Estimates, from a fitted model

Columns: ML-estimated high-frequency dielectric constant; ML-estimated rigidity [GPa]; ML-estimated band gap energy [eV]
Zr0.6Y0.4S1.9 is 6.9 25.7 1.78
Eu0.7Sm0.3CoO2.982 is 7.0 89 1.18
LaIn6S8 is 8.1 22.5 1.30
Mo7EuCa4O19 is 5.9 69 0.96
Cr3P1.8As0.2O8 is 3.51 53 2.37
Ba3Gd4O9 is 4.04 49.9 4.92
BaNb2S5 is 9.9 30.0 0.97
ScY3O6 is 3.65 71 5.75
Al0.8Ga0.2N is 4.32 124 5.32
Al0.384La0.256Mn0.23C0.13N is 5.8 66 2.42
Pb0.95Ca0.05S is 16.9 29.4 0.58
P6_3mc Al0.41In0.03Ga0.56N0.97O0.03 is 4.60 112 4.00
RuCuLa2O6 is 8.0 47.4 0.48
Ti4Cu3BaO12 is 6.2 95 1.77
OsAg2Cs2O4 is 4.50 13.5 1.28
Bi2Mn2O7 is 8.0 71 1.15
Ce4KClO9 is 4.34 45.8 3.00
Sn0.98Zr0.02O2 is 3.99 101 3.89
P4mm PbZr0.79Ti0.21O3 is 5.5 45.3 3.70
MnLaPS is 9.2 28.5 0.94
K2V2SrO7 is 3.10 18.0 3.24
ErCeO3 is 3.89 66 2.95
Tb0.3Eu0.7ScO3 is 4.24 84 3.51
platinum diiodide is 7.9 10.3 1.66
AlCdInHg4Te8 is 9.7 14.0 0.87
AgCr1.3Sn0.7S4 is 9.0 27.2 1.05
Pb0.41P0.59Te is 24.9 17.4 0.66
Ag3CrI6 is 6.1 8.1 1.05
platinum tetrabromide is 5.8 8.5 1.27
In0.1Sc0.9F3 is 1.99 41.2 8.81
Sn2In3K10Sb9 is 8.2 9.1 0.83
WCuCa2O6 is 4.56 64 2.31